Estimated by a model fitted to DFT

Q: What does surrogate HSE06 give for a nearest-neighbor pair of interstitial nitrogen and nitrogen replacing an oxygen atom in monoclinic HfO2 (P21/c)?
A: The binding energy (positive if they attract) (Fermi level at the host's own trapped hole's level) is -1.86 eV.

Q: What does estimated HSE06 give for the 1NN complex of substitutional C on the O site with Sc substituting for Al in α-Al2O3?
A: The binding energy for all-neutral constituents is 0.22 eV.

Q: What does estimated HSE06 give for a nearest-neighbor pair of a Fe atom at an interstitial site and a Br_O substitution in β-Ga2O3 (C2/m)?
A: The defect-pair binding energy for Br_O(+1) + Fe_i(+1) → Br_O–Fe_i(+2) is -0.47 eV.

Q: What does surrogate HSE06 give for the 1NN complex of the O monovacancy with the Hf-on-Ga substitution in InGaZnO4 (P2/m) (an ordered alloy)?
A: The charge-conserving binding energy for Hf_Ga(+1) + v_O(+2) → Hf_Ga–v_O(+3) is -0.69 eV.

Task: estimate the ML-estimated HSE06 result for sulfur on the oxygen site paired with a Ti_In substitution in bixbyite In2O3 (Ia-3).
Answer: charge-conserving binding energy for S_O(0) + Ti_In(+1) → S_O–Ti_In(+1) 0.05 eV

Task: estimate the ML-predicted HSE06 result for the I_O-Si_Al pair in rhombohedral LaAlO3 (R-3c).
Answer: binding energy evaluated at mid-gap -0.01 eV

Q: What does ML-HSE06 give for the 1NN complex of one B atom in place of a host Si atom with interstitial Si in α-quartz SiO2?
A: The reaction energy gain for B_Si(-1) + Si_i(0) → B_Si–Si_i(-1) is 1.26 eV.

Task: estimate the surrogate HSE06 result for interstitial Cu next to interstitial Fe in silicon.
Answer: binding energy of the neutral pair 0.42 eV

Q: What does ML-predicted HSE06 give for B substituting for C paired with F at a Si site in 4H-SiC?
A: The binding energy (positive if they attract) (Fermi level at the conduction band's bottom) is 1.14 eV.

Task: estimate the ML-HSE06 result for the Ag_C-Ni_i complex in C (Fd-3m).
Answer: binding energy when E_F lies at the conduction band's bottom 1.42 eV

Q: What does estimated HSE06 give for a complex of one Cd atom in place of a host Si atom and an interstitial Ni atom at nearest-neighbour separation in zircon-type ZrSiO4?
A: The binding energy (positive if they attract) (between neutral defects) is 5.45 eV.